# Properties predicted by machine learning for real and hypothetical materials (not calculations)

- Ra(TeCN)I in P2_1/m, #11: ML-r2SCANh (remark: without LO-TO splitting) ω_max(Γ) 2249 cm^-1
- VMnIrGa in I-4m2, #119: ML-DFT (r2SCAN) (remark: without LO-TO splitting) ω_max(Γ) 247 cm^-1
- ScTiSb in Pnma, #62: ML-r2SCAN+rVV10 (remark: without LO-TO splitting) ω_max(Γ) 268 cm^-1
- C15H12FN3O in P2_1, #4: ML-DFT (r2SCAN) (remark: without LO-TO splitting) ω_max(Γ) 3251 cm^-1
- C6H8N2 in P2_1/c, #14: ML-DFT (r2SCAN) (remark: without LO-TO splitting) ω_max(Γ) 3341 cm^-1
- Ra3MnTa2O9 in P-3m1, #164: ML-r2SCAN+U (remark: without LO-TO splitting) ω_max(Γ) 797 cm^-1
- LiCu2PSe4 in I-42m, #121: ML-DFT (r2SCAN) (remark: without LO-TO splitting) ω_max(Γ) 404 cm^-1
- NaBi3S5 in P-1: ML-r2SCAN+rVV10 (remark: without LO-TO splitting) ω_max(Γ) 285 cm^-1
- B2CS in I-42d, #122: ML-DFT (r2SCAN) (remark: without LO-TO splitting) ω_max(Γ) 1040 cm^-1
- Hf3Mg2V2Ni6Ge3O22 in P-1, #2: ML-r2SCAN+U (remark: without LO-TO splitting) ω_max(Γ) 765 cm^-1
- Tl2HgSe2 in Pbam, #55: ML-DFT (r2SCAN) (remark: without LO-TO splitting) ω_max(Γ) 186 cm^-1
- Sc5SiTe5 in P321: ML-DFT (r2SCAN) (remark: without LO-TO splitting) ω_max(Γ) 316 cm^-1
- Sr2Hf7O16 in R-3: ML-DFT (r2SCAN) (remark: without LO-TO splitting) ω_max(Γ) 778 cm^-1
- NiZrO3 in R-3: ML-r2SCAN+U (remark: without LO-TO splitting) ω_max(Γ) 676 cm^-1
- TaO(PO4) in P4/nmm, #129: ML-hybrid DFT (HSE06) (remark: without LO-TO splitting) ω_max(Γ) 1211 cm^-1
- Ag2ScGaS4 in I-4, #82: ML-DFT (r2SCAN) (remark: without LO-TO splitting) ω_max(Γ) 369 cm^-1